Estimates from a network trained on simulations for possibly hypothetical materials

ML-r²SCAN with HSE06 band edges run on ZnB3N3Te (No. 147), Te vacancy defect (Vac(Te)), in the growth that favours it most (remark: further charges may be stable) finished: formation energy for E_F in the middle of the band gap = 1.95 eV
ML-r²SCAN with HSE06 band edges run on Al4SiC4 (P63mc), C vacancy, in the growth that favours it most (remark: further charges may be stable) finished: formation energy for E_F in the middle of the band gap = 1.14 eV
ML-r²SCAN with HSE06 band edges run on AlTlGeSe3 (No. 11), Se on the Ge site (Se(Ge)), in the growth that favours it most (remark: further charges may be stable) finished: formation energy for E_F in the middle of the band gap = 1.04 eV
an ML model of the study of a defect (r²SCAN+rVV10, against HSE06's band edges) run on Mo7HfS16 (No. 8), Cr substituting for Mo (Cr(Mo)) (remark: further charges may be stable) finished: mid-gap defect formation energy in the most favourable chemical-potential limit = 0.92 eV